Neither calculated nor measured, every value below is a machine-learned model's estimate of what the named method would find. Some random noise has been added.

For Co(0001) on MoSi2(001) with 9.8e14 H atoms per square centimetre between them (remark: not checked against measurements), the ML-estimated r²SCAN relaxed work of adhesion is 2.8 J/m2.
For the Sb-Si pair (SbZn–SiTe) in zinc telluride (F-43m), we find the ML-estimated HSE06 binding energy (positive if they attract) (between neutral defects) to be about 2.80 eV.
The table lists the ML-estimated r²SCAN impurity-modified work of separation for the Au(111)-on-Nb-terminated NbB2(0001) interface carrying F at an areal density of 6.0 nm^-2 (remark: not checked against measurements) as 1.1 J/m2.
Method: ML-estimated HSE06; property: binding energy (positive = bound) for neutral defects; structure: the Co(i)–P(O) pair in tetragonal GeO2; value: 2.8 eV.
Method: ML-estimated r²SCAN; property: relaxed work of separation (cost per unit area of detaching the film, with the impurity on the more favourable face); structure: Si2N2O(110) covered first with a sheet density of 1.2e15 Mn atoms per cm² and then with TiN(001) (remark: not checked against measurements); value: 2.63 J/m2.
Going by ML-estimated r²SCAN, the work of adhesion (energy per area to part the interface into relaxed surfaces, leaving the impurity where the energy is lower) for an overlayer of Os(0001) on PtCoO2(01-12) with F at 5.8 atoms per nm² at the buried interface (remark: not checked against measurements) should be about 0.88 J/m2.
Evaluating the relaxed film-substrate work of separation for the W(110)/SrO-terminated SrTiO3(001) interface after the addition of 1/3 ML of S (remark: not checked against measurements) with ML-estimated r²SCAN gives 0.32 J/m2.
At the ML-estimated r²SCAN level, the work of adhesion (energy per area to part the interface into relaxed surfaces, leaving the impurity where the energy is lower) for the interface between Al(111) and MgF2(110) containing Cr at a dose of 7.6e14 cm^-2 (remark: not checked against measurements) is 0.5 J/m2.
For the (B_Ge + Sc_i) complex in zinc-blende SiGe (long-range-ordered alloy), we find the ML-estimated HSE06 association energy (neutral pair from neutral constituents, positive means attraction) to be 1.5 eV.
We report the ML-estimated HSE06 binding energy (positive if they attract) (between neutral defects) for Cl on Te's site next to interstitial S in ZnTe (F-43m) as 2.05 eV.
When substitutional Bi at the Si(111) face beneath a layer of Ta2B (remark: an idealized interface) is treated with ML-estimated r²SCAN, the solute segregation energy (energy with the dopant at its preferred interface site less that with it in the semiconductor) is -1.3 eV.
In ML-estimated HSE06, the binding energy (positive if they attract) (between neutral defects) associated with the nitrogen–chlorine complex (N$_{\mathrm{Se}}$–Cl$_{\mathrm{i}}$) in 2H-tungsten diselenide is 2.0 eV.
In this work, the segregation energy (negative when the best interface site is more stable than a site inside the semiconductor) for the Pd_i defect at the boundary between Si(100) and a film of amorphous Y0.8Al0.2O1.5 (remark: an idealized interface; a learned potential made the glass) at the ML-estimated r²SCAN level is -1.0 eV.
As for a defect pair of calcium substituting for zirconium and aluminum in an interstitial position in monoclinic ZrO₂, the binding energy (positive if they attract) (between neutral defects) with ML-estimated HSE06 comes out at 6.6 eV.
The short answer is that the ML-estimated HSE06 pair binding energy for neutral defects (positive = bound) for a defect pair of Na in an interstitial position and Co in an interstitial position (Na$_\text{i}$–Co$_\text{i}$) in zinc-blende SiGe (#216, ordered mixed crystal) is 0.9 eV.
